Ni1 O8 Pd3 [P4₃32, no. 212], (1 0 0) facet / ML-r2SCAN / surface formation energy 1.35 J m⁻²
Cs1 Cu1 F6 Sc1 [Imma, no. 74], (1 1 0) facet / ML-r2SCAN / surface formation energy 0.43 J m⁻²
Al1 Fe1 O3 [Pnma, no. 62], (0 0 1) facet / ML-r2SCAN+U / surface formation energy 1.49 J m⁻²
In6 Li1 Te4 [P1̄, no. 2], (0 1 0) facet / ML-r2SCAN+rVV10 / surface formation energy 0.35 J m⁻²
In1 O4 Ta1 [I4₁md, no. 109], (1 1 0) facet / ML-r2SCAN / surface formation energy 1.17 J m⁻²
Ga2 N4 Si1 Zn1 [Cmmm, no. 65], (1 0 0) facet / ML-r2SCAN+rVV10 / surface formation energy 1.36 J m⁻²
Li2 Pd2 Sc1 Zr1 [P4mm, no. 99], (1 0 0) facet / ML-r2SCAN / surface formation energy 1.19 J m⁻²
Ag1 P12 Rh3 Ru1 [R3̄, no. 148], (101̄1) facet / ML-r2SCAN+rVV10 / surface formation energy 1.52 J m⁻²